Rough figures, taken from calculations and perturbed at random.

For a system consisting of the Be(Ga)-Al(Ga) complex in beta-gallium(III) oxide (C2/m), the approximate HSE06 E_bind (> 0 is attractive) for neutral pair from neutral constituents is -0.27 eV.
Checked the approximate HSE06 E_bind (> 0 is attractive) for neutral pair from neutral constituents for the Sn(In)-N(O) complex in c-indium(III) oxide and got about 1.51 eV.
Q: What is the approximate HSE06 E_bind (> 0 is attractive) for neutral pair from neutral constituents for the O(i)-Zr(Hf) complex in o-hafnia (Pca21)? A: about 0.3 eV.
For the S(N)-C(B) complex in c-boron nitride (remark: C_B–S_N(0) can rearrange into a lower defect; C_B–S_N can rearrange into a lower defect), the E_bind (> 0 is attractive) for neutral pair from neutral constituents expected from approximate HSE06 is 2.54 eV.
System: the C(i)-Si(C) complex in cubic diamond (carbon); functional: approximate HSE06; E_bind (> 0 is attractive) for neutral pair from neutral constituents: about 0.86 eV.
According to approximate HSE06, the E_bind (> 0 is attractive) for neutral pair from neutral constituents for C on S's site next to interstitial H in 2H-WS2 (P63/mmc) equals about 3.79 eV.
Evaluating the E_bind (> 0 is attractive) for neutral pair from neutral constituents for the V(W)-N(Se) complex in 2H-tungsten diselenide (remark: N_Se–v_W(0) is lower with its parts further apart) with approximate HSE06 gives 0.00 eV.
Note on the Zn(Al)-Hf(Al) complex in wurtzite aluminum nitride (P63mc): E_bind (> 0 is attractive) for neutral pair from neutral constituents with approximate HSE06 is about 4.2 eV.
The E_bind (> 0 is attractive) for neutral pair from neutral constituents that approximate HSE06 assigns to Mg on Ga's site next to Mg on Ga's site in zinc-blende GaAs (F-43m) is about -0.37 eV.
The approximate HSE06 E_bind (> 0 is attractive) for neutral pair from neutral constituents for the F(i)-P(Ge) complex in diamond-cubic germanium is about 1.83 eV.
